crystal; space group; system; theory; anharmonic phonon linewidth as a percentage of phonon frequency (weighted by heat capacity)
Ga₇InP₈; F-43m; at 300 K; ML-r2SCAN; 0.43
SrRu₂Te₅; Pca2₁; at 300 K; ML-r2SCAN; 1.95
Zn₃P₂S₈; Pmm2; at 300 K; ML-r2SCAN; 1.82
Na₅Nd₅Te₆Se₄; Pmma; at 300 K; ML-r2SCAN+rVV10; 3.08
Ba₄CaS₅; I4/mmm; at 300 K; ML-r2SCAN+rVV10; 3.19
FeThO3; Pnma; at 300 K; ML-r2SCAN; 3.78
CaSr₂CuF₈; P-1; at 300 K; ML-r2SCAN; 5.62
LaGeNbO₆; P4₂nm; at 300 K; ML-r2SCAN; 3.25
Ti₃Cu₄SiGe₁₂O₃₆; Pmna; at 300 K; ML-r2SCAN; 1.47
LuSbO3; Pnma; at 300 K; ML-r2SCAN; 2.75
AlGaGe₂AsP; Pmma; at 300 K; ML-r2SCAN+rVV10; 0.47
ScSi₂S₇; C2; at 300 K; ML-r2SCAN+rVV10; 1.65
YBiS₃; R3m; at 300 K; ML-r2SCAN+rVV10; 2.48
Cd₂CoSbS₅; Pnma; at 300 K; ML-r2SCAN+rVV10; 3.19
BaNa₂Hg₂O₄; P4/nbm; at 300 K; ML-r2SCAN; 3.87
SrGa₂O₄ (strontium gallate); Ama2; at 300 K; ML-r2SCAN; 5.33
Li₂Sn₂S₅; C2/c; at 300 K; ML-r2SCAN+rVV10; 4.93
KVN₂; Fd-3m; at 300 K; ML-r2SCAN; 3.25
Zn₈Ga₁₅BO₃₂; R-3m; at 300 K; ML-r2SCAN; 1.72
Ba4Te3S; Pmmm; at 300 K; ML-r2SCAN+rVV10; 2.08
KZn(CO₃)(OH); Pc; at 300 K; ML-r2SCAN; 6.82
MnFe₃Se₄; Cm; at 300 K; ML-r2SCAN; 1.36
InAlGeS; I2₁2₁2₁; at 300 K; ML-r2SCAN+rVV10; 1.09
BaLa2Y2O7; P42/mnm; at 300 K; ML-r2SCAN; 4.00
ZnMn₃O₁₀; P-1; at 300 K; ML-r2SCAN+U; 2.78
CaMn₂P₂; P3₁21; at 300 K; ML-r2SCAN; 1.06
Be19CrO20; P-3m1; at 300 K; ML-r2SCAN+U; 0.53
ScOCl (scandium oxychloride); Pmmn; at 300 K; ML-r2SCAN+rVV10; 2.07
Cd₂CoNbO₆; Cmcm; at 300 K; ML-r2SCAN+U; 3.29
SrPtF6; R-3; at 300 K; ML-r2SCAN; 7.90
Al₄CuSi₃O₁₃; Cm; at 300 K; ML-r2SCAN; 1.51
BiSc₃Se₆; P2₁/m; at 300 K; ML-r2SCAN; 3.70